C2ClLu3 (P-3m1, no. 164), (0001) facet
functional: ML-r2SCAN+rVV10
IP: 4.30 eV

Al2Se6Zn3 (I-43m, no. 217), (110) facet
functional: ML-r2SCAN+rVV10
IP: 6.17 eV

CaCdPd2Sn4O12 (Pmmm), (201) surface
functional: ML-r2SCAN+rVV10
IP: 5.05 eV

N4S2W (P6_3/mmc, no. 194), (0001) facet
functional: ML-DFT (r2SCAN)
IP: 5.35 eV

YTa3W2MoS12 (P21/m), (010) surface
functional: ML-r2SCAN+rVV10
IP: 3.28 eV

LiSe2Tl3 (C2/m, no. 12), (001) facet
functional: ML-r2SCAN+rVV10
IP: 4.08 eV

LiORb (Pnma, no. 62), (112) facet
functional: ML-DFT (r2SCAN)
IP: 2.49 eV

AlBrTe (Pnnm, no. 58), (11-1) facet
functional: ML-r2SCAN+rVV10
IP: 6.45 eV